GeO6Se2 (space group C2/c, #15) by ML-hybrid DFT (HSE06) → estimated band gap 5.41 eV
Mg6Bi2AsN (space group Fm-3m) by ML-hybrid DFT (HSE06) → estimated band gap 0.92 eV
cadmium gallium selenide (CdGa2Se3) (space group C2/m, #12) by ML-hybrid DFT (HSE06) → estimated band gap 1.92 eV
Ba10Ga3S25Sc2Y5 (space group P2/c, #13) by ML-GW (G0W0@r2SCAN) → estimated band gap 3.32 eV
AsLa3O7 (space group Cmcm, #63) by ML-hybrid DFT (HSE06) → estimated band gap 4.21 eV
Ga5P3Se3 (space group Cc) by ML-DD-RSH-CAM with spin-orbit coupling → estimated band gap 2.06 eV
rubidium rhodium selenide (RbRhSe2) (space group R-3m, #166) by ML-hybrid DFT (HSE06) → estimated band gap 1.60 eV
ScB13Cs (space group Ima2) by ML-hybrid DFT (HSE06) → estimated band gap 0.00 eV
CeHCl2 (space group P63/mmc) by ML-hybrid DFT (HSE06) → estimated band gap 4.18 eV
lutetium scandium aluminum oxide (Lu2ScAl5O12) (space group I4_1/acd, #142) by ML-hybrid DFT (HSE06) → estimated band gap 6.24 eV
Ag3Li2NaO8V2 (space group C2/c, #15) by ML-DD-r2SCANH with spin-orbit coupling → estimated band gap 3.90 eV
AgCd2GaS4 (space group Pmn21) by ML-hybrid DFT (HSE06) → estimated band gap 2.24 eV
Ba7Cu7FeO24Sr (space group R3m, #160) by ML-hybrid DFT (HSE06) → estimated band gap 0.00 eV
C3H7ClFN (space group P21/c) by ML-hybrid DFT (HSE06) → estimated band gap 6.87 eV
Ca7S5Sb (space group Cmcm, #63) by ML-hybrid DFT (HSE06) → estimated band gap 0.00 eV
O5SiTe (space group I4/m, #87) by ML-hybrid DFT (HSE06) → estimated band gap 4.05 eV